Ni on Ga's site in AgGaSiS4 (I-4) was studied in ML-DD-RSH-CAM (remark: further charges may be stable), where its (0/−) CTL above the VBM equals 1.0 eV. Within ML-r²SCAN with HSE06 band edges, titanium substituting for tantalum in Ta6Sr3Si4O26 (P-62m, #189) (remark: further charges may be stable) is found to have a (0/−) CTL above the VBM of 1.3 eV. Within ML-r²SCAN with HSE06 band edges, zirconium substituting for vanadium in orthorhombic bismuth vanadate (remark: further charges may be stable) is found to have a (0/−) CTL above the VBM of 0.7 eV. Within ML-r²SCAN+rVV10 with HSE06 band edges, a rubidium-site vacancy in RbZnAs (rubidium zinc arsenide) (P-6m2, #187) (remark: further charges may be stable) is found to have a (0/−) CTL above the VBM of 0.0 eV. Within ML-DFT-HSE06, nitrogen substituting for sulfur in RbAg3S2 (rubidium silver sulfide) (C2/m, #12) (remark: further charges may be stable) is found to have a (0/−) CTL above the VBM of 1.0 eV. Within ML-r²SCAN with HSE06 band edges, lithium substituting for gadolinium in BaGd2O4 (barium gadolinium oxide) (Fd-3m, #227) (remark: further charges may be stable) is found to have a (0/−) CTL above the VBM of 0.9 eV. Within ML-DD-RSH-CAM, antimony on the tellurium site in AlSrSbTe (R3m, #160) (remark: further charges may be stable) is found to have a (0/−) CTL above the VBM of 0.3 eV. Carbon substituting for phosphorus in In7Ac9P18N14 (P-1, #2) was studied in ML-DFT-HSE06 (remark: further charges may be stable), where its (0/−) CTL above the VBM equals 0.2 eV. Lithium substituting for magnesium in wurtzite-derived Mg2PN3 was studied in ML-r²SCAN with HSE06 band edges (remark: further charges may be stable), where its (0/−) CTL above the VBM equals 0.7 eV. Within ML-DD-RSH-CAM, Mg vacancy in MgInGaO4 (Cmcm) (remark: further charges may be stable) is found to have a (0/−) CTL above the VBM of 2.5 eV. Germanium substituting for barium in barium calcium tungstate (I4/m, #87) was studied in ML-DD-RSH-CAM (remark: further charges may be stable), where its (0/−) CTL above the VBM equals 4.9 eV. Carbon substituting for oxygen in PtO2N2 (R-3m, #166) was studied in ML-r²SCAN+rVV10 with HSE06 band edges (remark: further charges may be stable), where its (0/−) CTL above the VBM equals 2.2 eV. Interstitial H in SrMgIn2O5 (P-6m2) was studied in ML-DD-RSH-CAM (remark: further charges may be stable), where its (0/−) CTL above the VBM equals 4.6 eV. Within ML-DFT-HSE06, a niobium-site vacancy in Ra2InNbO6 (radium indium niobium oxide) (C2221, #20) (remark: further charges may be stable) is found to have a (0/−) CTL above the VBM of 1.6 eV. Boron substituting for oxygen in In3AsO6 (P-1, #2) was studied in ML-r²SCAN+rVV10 with HSE06 band edges (remark: further charges may be stable), where its (0/−) CTL above the VBM equals 2.0 eV. Within ML-DFT-HSE06, aluminum substituting for silicon in silicon diselenide (P21/c, #14) (remark: further charges may be stable) is found to have a (0/−) CTL above the VBM of 0.6 eV. Aluminum substituting for silicon in Ru3Si5 (ruthenium silicide) (P21/c, #14) was studied in ML-DD-RSH-CAM (remark: further charges may be stable), where its (0/−) CTL above the VBM equals 0.0 eV. Within ML-DFT-HSE06, a lutetium-site vacancy in Lu2SnSe4 (lutetium tin selenide) (Fd-3m, #227) (remark: further charges may be stable) is found to have a (0/−) CTL above the VBM of 0.1 eV. Within ML-r²SCAN with HSE06 band edges, nitrogen substituting for sulfur in CdZnS2 (cadmium zinc sulfide) (Pna21, #33) (remark: further charges may be stable) is found to have a (0/−) CTL above the VBM of 0.7 eV. Oxygen substituting for fluorine in ZnPtF6 (zinc platinum fluoride) (R-3, #148) was studied in ML-DFT-HSE06 (remark: further charges may be stable), where its (0/−) CTL above the VBM equals 3.2 eV. Within ML-DFT-HSE06, O vacancy in MgB4O7 (Pmn21) (remark: further charges may be stable) is found to have a (0/−) CTL above the VBM of 6.5 eV. Within ML-DFT-HSE06, a copper-site vacancy in CdCu2SiSe4 (I-42m, #121) (remark: further charges may be stable) is found to have a (0/−) CTL above the VBM of 0.1 eV. Cu on Zn's site in Cu2ZnGeS4 (Pc) was studied in ML-DD-RSH-CAM (remark: further charges may be stable), where its (0/−) CTL above the VBM equals 1.0 eV. Zirconium substituting for silver in Li5AgP2O8 (Pm, #6) was studied in ML-r²SCAN with HSE06 band edges (remark: further charges may be stable), where its (0/−) CTL above the VBM equals 4.2 eV. Within ML-r²SCAN with HSE06 band edges, P on B's site in B3AlP4 (P-43m) (remark: further charges may be stable) is found to have a (0/−) CTL above the VBM of 1.9 eV. I on S's site in CuHg2InS4 (Pmn21) was studied in ML-r²SCAN with HSE06 band edges (remark: further charges may be stable), where its (0/−) CTL above the VBM equals 1.0 eV. Within ML-DD-RSH-CAM, vanadium substituting for titanium in TiSr2O3F2 (P4/nmm, #129) (remark: further charges may be stable) is found to have a (0/−) CTL above the VBM of 3.6 eV. Within ML-r²SCAN+rVV10 with HSE06 band edges, hydrogen at an interstitial site in rhenium triiodide (P21/m, #11) (remark: further charges may be stable) is found to have a (0/−) CTL above the VBM of 1.0 eV. Magnesium substituting for gallium in Ga3NdN4 (gallium neodymium nitride) (Cm, #8) was studied in ML-r²SCAN with HSE06 band edges (remark: further charges may be stable; 4f levels left out), where its (0/−) CTL above the VBM equals 0.5 eV. Within ML-r²SCAN+rVV10 with HSE06 band edges, hydrogen at an interstitial site in RbAuSe (rubidium gold selenide) (Cmcm, #63) (remark: further charges may be stable) is found to have a (0/−) CTL above the VBM of 1.4 eV. Within ML-DFT-HSE06, V on Sr's site in BaSr3F8 (Pm-3m) (remark: further charges may be stable) is found to have a (0/−) CTL above the VBM of 7.8 eV. Nitrogen substituting for oxygen in W2PdAl6BeO17 (P2, #3) was studied in ML-r²SCAN with HSE06 band edges (remark: further charges may be stable), where its (0/−) CTL above the VBM equals 1.2 eV.